Neural-network predictions (not calculations):

* Sc3AlMo2N7 (P-1): ML-r2SCAN unscreened Drude plasma frequency ħω_p 1.97 eV
* LuNi2 intermetallic (P6/mmm): ML-r2SCAN unscreened Drude plasma frequency ħω_p 4.12 eV
* Er3U3TiAl intermetallic (P4/mmm): ML-r2SCAN unscreened Drude plasma frequency ħω_p 2.36 eV
* strontium molybdenum silicide (Sr3Mo3Si2) (Cmcm): ML-r2SCAN unscreened Drude plasma frequency ħω_p 2.11 eV